A machine-learned model estimated all of the following values to approximate the stated functional; they are not calculations or measurements. Some random noise has been added.

Method: ML-HSE06; property: neutral-pair binding energy; structure: Te substituting for P and S at a site normally held by P on neighbouring sites in zinc-blende GaP; value: 0.7 eV.
The table lists the ML-HSE06 total binding energy (energy released on assembling the neutral cluster from isolated neutral defects) for a dopant-vacancy complex of composition AlSi3V in germanium as about 1.1 eV.
The value we adopt for the ML-r2SCAN work of separation (relaxed, with the impurity staying on whichever surface gives the lower energy) of Ta(110) on GaN(10-10) (wurtzite structure) with 6.8e14 atoms/cm² of O where the two meet (remark: not checked against measurements) is 1.5 J/m2.
When an interstitial Hf atom paired with a substitutional Cr atom at nearest-neighbour distance in Ge is treated with ML-HSE06, the pair binding energy (neutral charge states, negative if unbound) is 2.4 eV.
Here the segregation energy (best interface site versus semiconductor bulk, negative values favour pile-up) for the S interstitial placed at the CoSi (FeSi type)-on-Si(111) interface (remark: an idealized interface) is given by ML-r2SCAN as -2.7 eV.
For a system consisting of a single In2Zn2V defect in Si (remark: all defects neutral), the ML-HSE06 cumulative binding energy is about 6.8 eV.
